Crystal & Space group & Case & Method & Remark & Result \\
\hline
F-43m GaSb(110) on P43212 ZnP2(001) & - & - & ML-r2SCAN+rVV10 with HSE06 band edges & - & valence offset (film less substrate) 1.00 eV \\
ZrNbAl & Pnma & - & ML-r2SCAN & - & resistivity at 300 K 61 μΩ cm \\
NbV on amorphous SiO2 & - & - & ML-r2SCAN & a learned potential made the glass & unrelaxed work of separation 2.38 J/m² \\
Ni(NO$_{3}$)$_{2}$ (nickel nitrate) & R$\bar{3}$ & - & ML-r2SCAN & - & bulk modulus 35.0 GPa \\
PaVO$_{5}$ & Pnma & - & ML-r2SCAN+rVV10 & - & predicted band gap 3.02 eV \\
Ca$_{2}$Si$_{3}$S & P$\bar{3}$m1 & - & ML-r2SCAN & - & predicted band gap 0.04 eV \\
Ti3V5Al & Imm2 & (310) surface & ML-r2SCAN & - & work function 3.87 eV \\
SrSeO$_{4}$ (strontium selenate) & C2/c & (010) surface & ML-r2SCAN & - & surface energy 0.39 J/m² \\
amorphous Si87Hf13 oxide & - & - & ML-r2SCAN+rVV10 & a learned potential made the glass & density 2.95 g/cm³ \\
Mn$_{2}$O(TaO$_{4}$) & Pnma & - & ML-r2SCAN+U and HSE06 & - & electronic permittivity 4.68 \\
Ga (010)/BAs (110) (zinc blende structure) stack & - & - & ML-r2SCAN+rVV10 with HSE06 band edges & - & electron barrier 1.51 eV \\
PO$_{2}$F (phosphenic fluoride) & Cmcm & - & ML-r2SCAN & - & electronic permittivity by r2SCAN 2.17 \\